Machine-learning estimates for known or invented materials.

Calculations on AgTaTeO6 (P2/c, #13) with ML-HSE yield a predicted band gap of 2.79 eV.